Na2SiS3 in P21/c
functional: ML-r2SCAN meta-GGA
electronic permittivity by r2SCAN: 3.65

Cs2AgF4 in Cmce
functional: ML-r2SCAN and HSE06
electronic permittivity: 2.62

La7Tl2Ag7S15 in R3m
functional: ML-r2SCAN meta-GGA
electronic permittivity by r2SCAN: 6.60

AgPdF5 in C2/c
functional: ML-HSE06 hybrid DFT
electronic permittivity: 5.68

Rb6CrMoO8 in P1
functional: ML-r2SCAN meta-GGA
electronic permittivity by r2SCAN: 2.95

Sr3CrSbO7 in P4/nbm
functional: ML-r2SCAN+U and HSE06
electronic permittivity: 3.82

Rb2AgF3 in C2/c
functional: ML-r2SCAN meta-GGA
electronic permittivity: 2.35

Na2CdO2 in Imm2
functional: ML-r2SCAN meta-GGA
electronic permittivity: 3.68

SrNiTeO6 in P312
functional: ML-HSE06 hybrid DFT
electronic permittivity: 4.32

BaTa2O6 in P42/mnm
functional: ML-HSE06 hybrid DFT
electronic permittivity: 4.28

La3LuO6 in Ia-3
functional: ML-HSE06 hybrid DFT
electronic permittivity: 3.73

Al3TcO6 in P2/c
functional: ML-HSE06 hybrid DFT
electronic permittivity: 4.41